Surrogate-model predictions

surrogate r2SCAN predicts that Pt(i) carrying total charge +2 in wurtzite AlN has a migration barrier of 1.68 eV.

estimated r2SCAN gives As hopping via vacancies in LiTaO3 (R3c) (rhombohedral, on O's site, paired with a vacancy of O, charge +3) a hopping barrier for long-range diffusion of 2.35 eV.